Estimated by a model fitted to DFT

Crystal & Theory & Remark & Work of separation [J m-2] \\
\hline
monoclinic Co2Al9(001) deposited on orthorhombic ZrSi(010) & ML-estimated r2SCAN+rVV10 & - & 3.5 \\
orthorhombic Ag2SO4(001) deposited on monoclinic MnPS3(001) & ML-estimated r2SCAN+rVV10 & - & 0.4 \\
cubic YPt3(100) deposited on cubic TiN(100) & ML-estimated r2SCAN+rVV10 & - & 2.9 \\
orthorhombic MoP2(111) deposited on orthorhombic HfTe5(010) & ML-estimated r2SCAN+rVV10 & - & 0.5 \\
N-terminated TaN(0001) (tungsten carbide structure) covered by Ca(001) & ML-estimated r2SCAN+rVV10 & this method has passed no lab check, and failed one on pairs that react & 4.1 \\
Cmcm TiSi2(010) on Immm RbO(013) & ML-estimated r2SCAN+rVV10 & this method failed a lab check: work of separation & 0.4 \\
orthorhombic K2S3(010) deposited on monoclinic LuNbO4(010) & ML-estimated r2SCAN+rVV10 & - & 0.6 \\
tetragonal NbAs(001) deposited on tetragonal Bi2OS2(001) & ML-estimated r2SCAN+rVV10 & this method failed a lab check: work of separation & 2.2 \\
rhombohedral PdCoO2(0001) deposited on matlockite-type NdOCl(001) & ML-estimated r2SCAN+rVV10 & this method failed a lab check: work of separation & 1.1 \\
orthorhombic Ru5Si3(110) deposited on cubic NaCl(110) & ML-estimated r2SCAN+rVV10 & this method failed a lab check: work of separation & 1 \\
cubic HfW2(100) deposited on orthorhombic Sr2Sn(001) & ML-estimated r2SCAN+rVV10 & this method failed a lab check: work of separation & 2.1 \\
cubic MgAg(111) deposited on tetragonal Ca4As2O(101) & ML-estimated r2SCAN+rVV10 & this method failed a lab check: work of separation & 1.3 \\
SiC(110) (zinc blende structure) covered by Ag(111) & ML-estimated r2SCAN+rVV10 & this method failed its lab check & 1.9 \\
hexagonal La(0001) deposited on tetragonal TaP(001) & ML-estimated r2SCAN+rVV10 & - & 3.4 \\
tetragonal Nb3B2(100) deposited on CaF2-type NiSi2(110) & ML-estimated r2SCAN+rVV10 & - & 3.5 \\
L12 ThRh3(100) deposited on cubic BaZrO3(100) & ML-estimated r2SCAN+rVV10 & this method failed a lab check: work of separation & 2.3 \\
MoB(112) (α-MoB type) covered by Ce(111) & ML-estimated r2SCAN+rVV10 & this method has passed no lab check, and failed one on pairs that react & 3.4 \\
hexagonal AuSn(0001) deposited on cementite-type Cr3C(010) & ML-estimated r2SCAN+rVV10 & - & 3.6 \\
orthorhombic PdSi(011) deposited on cubic ScSb(100) & ML-estimated r2SCAN+rVV10 & - & 1.3 \\
cubic ScPt3(100) deposited on tetragonal FePt(100) & ML-estimated r2SCAN+rVV10 & - & 4.5 \\
Fd-3m Si(111) on Fm-3m KBr(110) & ML-estimated r2SCAN+rVV10 & - & 0.6 \\
hexagonal TiB2(0001) deposited on trigonal Ti6O(10-10) & ML-estimated r2SCAN+rVV10 & - & 7.1 \\
cubic HfW2(100) deposited on cubic GaP(100) & ML-estimated r2SCAN+rVV10 & this method failed a lab check: work of separation & 4.6 \\
cubic RuS2(100) deposited on tetragonal BiOBr(001) & ML-estimated r2SCAN+rVV10 & - & 0.7 \\
hexagonal Pt2Si3(0001) deposited on orthorhombic La3TaO7(110) & ML-estimated r2SCAN+rVV10 & this method failed a lab check: work of separation & 1.9 \\
cubic ZnS(110) deposited on hexagonal YCuO2(10-10) & ML-estimated r2SCAN+rVV10 & - & 0.8 \\
MAX-phase Ti2GaN(0001) deposited on cubic K2Pt(110) & ML-estimated r2SCAN+rVV10 & this method failed a lab check: work of separation & 2 \\
tetragonal Hf3Te2(001) deposited on inverse perovskite Ti3AlN(110) & ML-estimated r2SCAN+rVV10 & - & 1.8 \\
trigonal PtSe2(0001) deposited on orthorhombic BaPd(010) & ML-estimated r2SCAN+rVV10 & - & 1 \\
body-centered cubic W(110) deposited on hexagonal Li3P(10-10) & ML-estimated r2SCAN+rVV10 & this method failed a lab check: work of separation & 1.8 \\
orthorhombic Hf3AlN(001) deposited on marcasite-type NiSb2(010) & ML-estimated r2SCAN+rVV10 & - & 2 \\
hexagonal Ti(10-11) deposited on rhombohedral NaInS2(10-14) & ML-estimated r2SCAN+rVV10 & this method failed a lab check: work of separation & 2.8 \\